crystal & method & remark & Schottky barrier height for electrons [eV] \\
\hline
tetragonal Ni$_3$P(100)/cubic ScPdSb(110) Schottky contact & ML-r2SCAN+rVV10 with HSE06 band edges & this method failed a lab check & 0.5 \\
cubic CoSi$_2$(111)/rhombohedral GeTe(11-20) Schottky contact & ML-r2SCAN+rVV10 with HSE06 band edges & this method failed a lab check & 0.6 \\
cubic Li(110)/cubic GaSb(110) Schottky contact & ML-r2SCAN+rVV10 with HSE06 band edges & this method failed a lab check & 0.3 \\
cubic HfMo$_2$(110)/tetragonal CaHCl(001) Schottky contact & ML-r2SCAN+rVV10 with HSE06 band edges & this method failed a lab check & 1.1 \\
cubic TmIn$_3$(111)/monoclinic Y$_2$SiO$_5$(20-1) Schottky contact & ML-r2SCAN+rVV10 with HSE06 band edges & this method failed a lab check; 4f levels left out & 1.9 \\
Fm-3m Ag(100) on Cc Ga2Se3(010) & ML-r2SCAN+rVV10 with HSE06 band edges & this method failed a lab check & 1.0 \\
rhombohedral Ti$_8$C$_5$(01-12)/orthorhombic ZrO$_2$(100) Schottky contact & ML-r2SCAN+rVV10 with HSE06 band edges & this method failed a lab check & 1.3 \\
hexagonal C(0001)/tetragonal Ba$_2$HfS$_4$(001) Schottky contact & ML-r2SCAN+rVV10 with HSE06 band edges & this method failed a lab check & 0.9 \\